Machine-learning estimates, not calculations

## cubic LaRu₂(100)/hexagonal Cd(10-11) junction
ML-estimated r2SCAN+rVV10 results
interface separation energy: 2.39 J/m^2

## trigonal Ti₃O(0001)/hexagonal Ti₃Al(0001) junction
ML-estimated r2SCAN+rVV10 results
interface separation energy: 4.7 J/m^2

## Pnma SrGd2O4(001) on F-43m NdPdBi(110)
ML-estimated r2SCAN+rVV10 results
interface separation energy: 1.17 J/m^2

## cubic Ta(110)/cubic Rh(100) junction
ML-estimated r2SCAN+rVV10 results
interface separation energy: 6.57 J/m^2

## cubic Co(110)/trigonal HfTe₂(0001) junction
ML-estimated r2SCAN+rVV10 results
interface separation energy: 1.27 J/m^2

## cubic Ag(110)/tetragonal In(101) junction
ML-estimated r2SCAN+rVV10 results
interface separation energy: 1.69 J/m^2

## tetragonal MgGeP₂(100)/trigonal CaI₂(0001) junction
ML-estimated r2SCAN+rVV10 results
interface separation energy: 0.16 J/m^2

## orthorhombic Ca₃GeO(110)/hexagonal ScAl₃C₃(0001) junction
ML-estimated r2SCAN+rVV10 results
interface separation energy: 2.01 J/m^2

## Pbcn Mo2C(010) on P63/mmc Mg(0001)
ML-estimated r2SCAN+rVV10 results
interface separation energy: 2.88 J/m^2

## W(111) [Im-3m]/cubic HfO₂(110) junction
ML-estimated r2SCAN+rVV10 results
remark: this method failed a lab check: work of separation
interface separation energy: 1.95 J/m^2

## cubic YB₁₂(100)/cubic Xe(111) junction
ML-estimated r2SCAN+rVV10 results
remark: this method failed a lab check: work of separation
interface separation energy: 0.22 J/m^2

## cubic YPt₂(100)/cubic CoAl(110) junction
ML-estimated r2SCAN+rVV10 results
interface separation energy: 3.26 J/m^2

## monoclinic CuAl(10-1)/cubic Ni(111) junction
ML-estimated r2SCAN+rVV10 results
interface separation energy: 3.68 J/m^2

## cubic Ir₂P(110)/monoclinic BiVO₄(11-1) junction
ML-estimated r2SCAN+rVV10 results
remark: this method failed a lab check: work of separation
interface separation energy: 0.86 J/m^2

## C2/c Cu6Sn5(100) on Pnnm InS(100)
ML-estimated r2SCAN+rVV10 results
remark: this method failed a lab check: work of separation
interface separation energy: 0.56 J/m^2

## cubic Rh(100)/orthorhombic GeSe(100) junction
ML-estimated r2SCAN+rVV10 results
remark: this method failed a lab check: work of separation
interface separation energy: 2.75 J/m^2